Surrogate-model predictions

Fm-3m Pt(111) on Pnma Ni2Ge(001) was studied in ML-predicted r²SCAN+rVV10, where its work of separation (WoS) equals 4.15 J/m^2.